Please note that all values here are machine-learned estimates of the indicated method's results, not actual calculations or measurements. Some random noise has been added.

Using surrogate r2SCAN+rVV10, we find that the relaxed work of adhesion for NiAl(110) on rock salt-type TaN(110) with Cl at a dose of 3.7e14 cm^-2 where the two meet (remark: this method has passed no lab check, and failed one on pairs that react) is about 0.3 J/m².
The predicted interfacial work of separation (both surfaces relaxed, impurity retained by the one that binds it more strongly) for the La(001)/Hf-ended SrHfO3(101) (orthorhombic perovskite structure) junction incorporating 9.8e14 atoms/cm² of S (remark: this method failed a lab check: a work of adhesion's change between two substrates), using surrogate r2SCAN+rVV10, is 1.7 J/m2.
Result for a film of Au(001) on rhombohedral MoB2-type MoB2(10-14) with 0.56 ML of F at the interface (remark: not checked against measurements), surrogate r2SCAN level, relaxed work of adhesion: about 0.4 J/m².
The surrogate r2SCAN functional places the work of adhesion (energy per area to part the interface into relaxed surfaces, leaving the impurity where the energy is lower) for GeO2(0001) (quartz structure) covered first with 11.9 atoms/nm² of H and then with Ir(111) (remark: not checked against measurements) at 0.24 J/m².
The surrogate r2SCAN value of the relaxed work of separation (impurity left on the energetically preferred surface) for the Rh(001)/rutile-type SnO2(110) interface with Si at 2.3 atoms per nm² (remark: not checked against measurements) is 0.7 J/m².
The surrogate r2SCAN+rVV10 data give the relaxed work of separation (cost per unit area of detaching the film, with the impurity on the more favourable face) for an overlayer of Ag(001) on delafossite-type PtCoO2(01-12) with 7.0e14 atoms/cm² of C at the buried interface (remark: this method has passed no lab check, and failed one on pairs that react) as 0.7 J/m2.
Note on Pt(001)/Sr-ended SrHfO3(101) (orthorhombic perovskite structure) with 6.0e14 B atoms per square centimetre between film and substrate (remark: not checked against measurements): work of adhesion (energy per area to part the interface into relaxed surfaces, leaving the impurity where the energy is lower) with surrogate r2SCAN is about 2.4 J/m2.
With surrogate r2SCAN, the relaxed separation work for the Cd(0001)/LiTaO3(11-20) (lithium niobate structure) stack with 6.2e14 N atoms per square centimetre between the layers (remark: not checked against measurements) is 0.8 J/m².
Property: impurity-modified work of separation; system: the interface between Pb(001) and Si-ended A15-type Mo3Si(110) containing Cl at 1.62 monolayer coverage (remark: this method has passed no lab check, and failed one on pairs that react); surrogate r2SCAN+rVV10 value: 1.4 J/m².
Question: For the NiAl(110)/TiO2-ended SrTiO3(001) (cubic perovskite structure) stack with 0.75 ML of Al between the layers (remark: not checked against measurements), what is the interfacial work of separation in surrogate r2SCAN? Answer: 1.4 J/m2.
Turning to the Os(0001)/Al2O3(0001) (corundum structure) boundary decorated with 6.4 atoms/nm² of N (remark: this method failed a lab check: a work of adhesion's change between two substrates), the surrogate r2SCAN+rVV10 relaxed adhesion energy (work per area to split the interface, minimized over which surface keeps the impurity) amounts to about 1.13 J/m².
The surrogate r2SCAN number for the relaxed interfacial work of separation of a layer of Nb(110) on a substrate of Ta-ended Ta2B(001) (CuAl2 structure) with a sheet density of 1.5e14 F atoms per cm² sandwiched between them (remark: not checked against measurements) is about 3.6 J/m².
Estimated relaxed separation work (lower of the values for leaving the impurity on the film or on the substrate) for the K(110)-on-rock salt-type TaN(110) interface carrying Cr at 1.33 monolayer coverage (remark: not checked against measurements) (surrogate r2SCAN): about 0.67 J/m².
With the surrogate r2SCAN+rVV10 functional, the work of separation for spinel-type ZnGa2O4(001) covered first with P at an areal density of 8.7 nm^-2 and then with Rh(001) (remark: this method failed a lab check: a work of adhesion's change between two substrates) works out to about 1.0 J/m².
The predicted relaxed adhesion energy (work per area to split the interface, minimized over which surface keeps the impurity) for Ba(110) deposited over 7.7 atoms of O per square nanometre on Co2Si-type Ni2Si(100) (remark: not checked against measurements), using surrogate r2SCAN, is 0.4 J/m².
